Estimated by a model fitted to DFT

Crystal & Theory & Remark & Result \\
\hline
film of Li(110) on ZrC(001) & ML-estimated r2SCAN+rVV10 & this method has passed no lab check, and failed one on pairs that react & interface separation energy 1.6 J m⁻² \\
Pm-3m CsPbCl3(100) on P4/nmm LaSF(001) & ML-estimated r2SCAN+rVV10 & - & work of separation per unit area 0.6 J m⁻² \\
cubic Ti$_{3}$AlC(111)/rhombohedral La$_{2}$GeI$_{2}$(0001) & ML-estimated r2SCAN+rVV10 & this method failed a lab check: work of separation & work of separation per unit area 0.67 J m⁻² \\
film of RuAl(110) on Si-terminated W$_{5}$Si$_{3}$(110) & ML-estimated r2SCAN+rVV10 & this method has passed no lab check, and failed one on pairs that react & interface separation energy 3.93 J m⁻² \\
Fm-3m Ni(110) on Fm-3m Co(100) & ML-estimated r2SCAN+rVV10 & - & work of separation per unit area 4.49 J m⁻² \\
cubic ErAs(100)/cubic Cu$_{3}$VSe$_{4}$(100) & ML-estimated r2SCAN+rVV10 & this method failed a lab check: work of separation & work of separation per unit area 1.05 J m⁻² \\
I4/mcm CuAl2(110) on Pm-3m SrTl(111) & ML-estimated r2SCAN+rVV10 & - & work of separation per unit area 1.57 J m⁻² \\
Pnma SrRuO3(010) on Pnma HfSi(001) & ML-estimated r2SCAN+rVV10 & - & work of separation per unit area 3.19 J m⁻² \\
orthorhombic BaZnOS(110)/orthorhombic OsSb$_{2}$(010) & ML-estimated r2SCAN+rVV10 & - & work of separation per unit area 1.19 J m⁻² \\
Pm-3m YAg(100) on Fd-3m SrPd2(110) & ML-estimated r2SCAN+rVV10 & - & work of separation per unit area 3.01 J m⁻² \\
cubic ZrIr$_{3}$(100)/cubic ZnS(100) & ML-estimated r2SCAN+rVV10 & this method failed a lab check: work of separation & work of separation per unit area 2.9 J m⁻² \\
Pm-3m FeRh(100) on I-42d MgGeAs2(110) & ML-estimated r2SCAN+rVV10 & this method failed a lab check: work of separation & work of separation per unit area 2.48 J m⁻² \\
6H SiC(0001)B/hexagonal WS$_{2}$(0001) & ML-estimated r2SCAN+rVV10 & - & work of separation per unit area 0.55 J m⁻² \\
Fd-3m LaMg2(110) on I4/mmm HfH2(101) & ML-estimated r2SCAN+rVV10 & - & work of separation per unit area 1.81 J m⁻² \\
tetragonal SnO$_{2}$(110)/cubic SiGe(110) & ML-estimated r2SCAN+rVV10 & - & work of separation per unit area 2.21 J m⁻² \\
cubic NdMg$_{2}$(100)/cubic HoHg(110) & ML-estimated r2SCAN+rVV10 & - & work of separation per unit area 2 J m⁻² \\
orthorhombic Pt$_{3}$Ge$_{2}$(100)/orthorhombic MgGeN$_{2}$(100) & ML-estimated r2SCAN+rVV10 & this method failed a lab check: work of separation & work of separation per unit area 2.29 J m⁻² \\
Cmcm Pd3S(110) on Fm-3m La(111) & ML-estimated r2SCAN+rVV10 & - & work of separation per unit area 3.96 J m⁻² \\
TiSi$_{2}$(001) [Fddd]/cubic CaS(100) & ML-estimated r2SCAN+rVV10 & this method failed a lab check: work of separation & work of separation per unit area 0.96 J m⁻² \\
film of La(111) on N-terminated tungsten carbide-type TaN(0001) & ML-estimated r2SCAN+rVV10 & this method has passed no lab check, and failed one on pairs that react & interface separation energy 5.23 J m⁻² \\
tetragonal Ca$_{4}$Sb$_{2}$O(001)/orthorhombic SrSi$_{6}$N$_{8}$(100) & ML-estimated r2SCAN+rVV10 & - & work of separation per unit area 1.67 J m⁻² \\
I4/mmm TiH2(101) on R-3 ZnSnF6(01-12) & ML-estimated r2SCAN+rVV10 & this method failed a lab check: work of separation & work of separation per unit area 0.84 J m⁻² \\
Pm-3m HfIr3(100) on P4/mmm TiAlN2(001) [rock salt (100)] & ML-estimated r2SCAN+rVV10 & - & work of separation per unit area 3.98 J m⁻² \\
cubic LaSe(100)/cubic YPt$_{3}$(100) & ML-estimated r2SCAN+rVV10 & - & work of separation per unit area 3.46 J m⁻² \\